# Machine-learning estimates for possibly hypothetical materials

Q: What does ML-r2SCAN give for orthorhombic Hf2AsSbSe2 in Imm2, orthorhombic?
A: The elastic modulus is 152 GPa.

Task: estimate the ML-r2SCAN result for trigonal BaYAu2Sn2 intermetallic in P-3m1, trigonal.
Answer: position of the reflectivity dip 416 nm